## tetragonal Zr2Sr3O7 (space group I4/mmm), (112) face
an ML model of the study of adsorption in HSE06+D4 (starting from r2SCAN's structures) results
H* adsorption energy ΔE_ads (hybrid DFT, HSE06+D4): 0.43 eV

## K6Sr2Fe6Si19Ru3 (space group I4/mmm), (103) surface
an ML model of the study of adsorption in HSE06 (starting from r2SCAN's structures) results
hybrid-DFT (HSE06) adsorption energy for *F: -1.97 eV

## orthorhombic Ge3S3ClO2 (space group Cmc2_1), (100) face
ML-r2SCAN results
energy of hydrogen adsorption with the regularized-restored SCAN (r²SCAN) functional: -0.11 eV

## hexagonal Pd12Ni5In12 (space group P6_3/mmc), (21-30) face
ML-RPBE results
RPBE ΔE_ads(*N): 0.90 eV

## orthorhombic Rh4InBaAs4 (space group Cmmm), (170) face
ML-RPBE results
RPBE ΔE_ads(*N): 0.87 eV

## Au2Ni3Ga5 (space group Ibam), (010) surface
ML-RPBE results
RPBE ΔE_ads(*H): 0.10 eV

## hexagonal Ir3Tm2Si (space group P6_3/mmc), (10-10) face
an ML model of the study of adsorption in HSE06 (starting from r2SCAN's structures) results
hybrid-DFT (HSE06) adsorption energy for *N: -1.23 eV

## orthorhombic Ag5Ir2Sr (space group Immm), (001) face
ML-RPBE results
RPBE adsorption energy of CH3: 0.94 eV

## tetragonal Rh2Mo (space group I4/mmm), (001) face
an ML model of the study of adsorption in HSE06+D4 (starting from r2SCAN's structures) results
OH adsorption energy (HSE06+D4): -0.34 eV

## Co4Pd3 (space group I4/mmm), (101) surface
an ML model of the study of adsorption in HSE06 (starting from r2SCAN's structures) results
hybrid-DFT (HSE06) adsorption energy for *H: -0.58 eV

## Mo7ScN8 (space group Fm-3m), (100) surface
an ML model of the study of adsorption in HSE06+D4 (starting from r2SCAN's structures) results
N* adsorption energy ΔE_ads (hybrid DFT, HSE06+D4): -0.13 eV

## Si4Ge2RuWAu3 (space group P4/mmm), (110) surface
ML-RPBE results
RPBE ΔE_ads(*H): -0.31 eV

## rhombohedral AgSr2Ge (space group R3m), (0001) face
ML-RPBE results
RPBE ΔE_ads(*N): -0.22 eV

## tetragonal Ge4SbTe3 (space group I4/mmm), (001) face
an ML model of the study of adsorption in HSE06+D4 (starting from r2SCAN's structures) results
CO adsorption energy (HSE06+D4): -0.28 eV

## rhombohedral Hg2Mo2Ta5Ti2B16 (space group R-3m), (0001) face
an ML model of the study of adsorption in HSE06+D4 (starting from r2SCAN's structures) results
H* adsorption energy ΔE_ads (hybrid DFT, HSE06+D4): 0.09 eV

## Ti2Ag3 (space group Cmce), (021) surface
ML-RPBE results
RPBE ΔE_ads(*H): -0.57 eV